| crystal | space group | system | method | remark | result |
|---|---|---|---|---|---|
| Y3Tl on amorphous ZrO2 | - | - | ML-r2SCAN | a learned potential made the glass | W$_{sep}$ (unrelaxed) 4.2 J/m² |
| Li3Ca2PaS6 | C2/m | - | ML-r2SCAN | without LO-TO splitting | top zone-centre optical mode 359 cm-1 |
| NaCl (sodium chloride) | #225 | - | ML-r2SCAN | - | r2SCAN-calculated ε$_{inf}$ 2.4 |
| AgTcO$_{4}$ (silver pertechnetate) | #60 | (001)-oriented surface | ML-r2SCAN+rVV10 | - | γ$_{surf}$ 0.3 J/m² |
| LaThMn$_{24}$ | #64 | (131)-oriented surface | ML-RPBE | - | energy of hydrogen adsorption with the revised Perdew–Burke–Ernzerhof (RPBE) functional -0.7 eV |
| crystalline Lu on amorphous Al2O3 | - | - | ML-r2SCAN | a learned potential made the glass; this method failed a lab check | WF_eff 3.3 eV |
| TiTl on amorphous HfO2 with 2 O/nm² between them | - | - | ML-r2SCAN | a learned potential made the glass | W$_{sep}$ (unrelaxed) 2.5 J/m² |
| amorphous Ga2O3 on InAs | - | - | ML-r2SCAN with hybrid band edges | a learned potential made the glass; this method failed a lab check | conduction band discontinuity (Ga$_{2}$O$_{3}$ relative to InAs) 1.2 eV |
| TiV2B | Cmcm | (112) surface | ML-r2SCAN | - | work function Φ 4.1 eV |
| Ga$_{2}$Ti$_{2}$O$_{7}$ | #14 | titanium-on-gallium antisite (TiGa) | ML-DD-RSH-CAM | further charges may be stable | E(0/+) - E$_{VBM}$ 4.8 eV |
| Au(111) on BeO(11−20) (wurtzite structure) | - | - | ML-r2SCAN+rVV10 with HSE06 band edges | - | n-SBH 5.7 eV |
| silicon (110) covered by TiIr$_{3}$ | - | - | ML-r2SCAN with HSE06 band edges | this method failed a lab check | n-SBH 0.6 eV |
| calcium sulfide (100) (Fm$\bar{3}$m) contacted by gold (110) (Fm$\bar{3}$m) | - | - | ML-r2SCAN+rVV10 with HSE06 band edges | this method failed a lab check | n-SBH 1.3 eV |
| amorphous Ta$_{2}$Hf$_{2}$O$_{9}$ on a gallium nitride substrate | - | - | ML-r2SCAN with hybrid band edges | a learned potential made the glass; this method failed a lab check | conduction band discontinuity (Ta$_{2}$Hf$_{2}$O$_{9}$ relative to GaN) 1.5 eV |
| CsNa$_{2}$AgO$_{2}$ | #58 | - | ML-r2SCAN | - | electron effective mass m* 0.9 m₀ |
| Al$_{x}$Ga$_{1-x}$N (x = 0.8125)/In$_{0.25}$Al$_{0.3125}$Ga$_{0.4375}$N heterojunction grown on GaP(10$\bar{1}$0) | - | - | ML-HSE06+SOC | this method failed a lab check | CBM of In$_{0.25}$Al$_{0.3125}$Ga$_{0.4375}$N relative to Al$_{0.8125}$Ga$_{0.1875}$N -1.1 eV |
| TaMoB2 | Pmc21 | - | ML-r2SCAN | - | bulk modulus B$_{0}$ 312 GPa |
| Pa$_{2}$W$_{2}$O$_{9}$ | #9 | iodine incorporated on the oxygen sublattice (IO), under the most favorable growth conditions for the defect | ML-r2SCAN with HSE06 band edges | further charges may be stable | ΔH$_{f}$ (E$_{F}$ = E$_{VBM}$ + E$_{g}$/2) 2.9 eV |
| amorphous Ge–Sb–Te–S (13 at.% Ge, 13 at.% Sb, 31 at.% Te and 43 at.% S) | - | - | ML-r2SCAN+D3 | a learned potential made the glass | formation energy per atom (ΔE$_{f}$) -0.1 eV atom⁻¹ |
| ordered Mg$_{0.25}$Zn$_{0.75}$S | #115 | - | ML-HSEsol | - | low-frequency dielectric constant 8 |
| Sr$_{4}$Rh$_{3}$O$_{10}$ | #139 | - | ML-r2SCAN | - | rigidity modulus 74 GPa |
| cadmium telluride (001) covered by ScIr | - | - | ML-r2SCAN | - | interfacial energy γ 0.5 J/m² |
| ML h-BN/ruthenium (10$\bar{1}$0) interface | - | - | ML-r2SCAN+rVV10 | - | W$_{ad}$ (unrelaxed) 0.7 J/m² |
| Ag$_{3}$Y/amorphous alumina interface | - | - | ML-r2SCAN | a learned potential made the glass | W$_{sep}$ (unrelaxed) 1.9 J/m² |